## W₃Cu₂Mn₆Br₂₈ (P2₁3)
ML-r²SCAN+U+rVV10 results
12 component of the elastic stiffness tensor in Voigt notation: 8 GPa

## AuNiGe₄ (P4/mmm)
ML-r2SCAN results
12 component of the elastic stiffness tensor in Voigt notation: 93 GPa

## Pd₄Sc₂YSi₄ (Immm)
ML-r2SCAN results
12 component of the elastic stiffness tensor in Voigt notation: 94 GPa

## Pd₅Rh₂Cu (Fmmm)
ML-r2SCAN results
12 component of the elastic stiffness tensor in Voigt notation: 160 GPa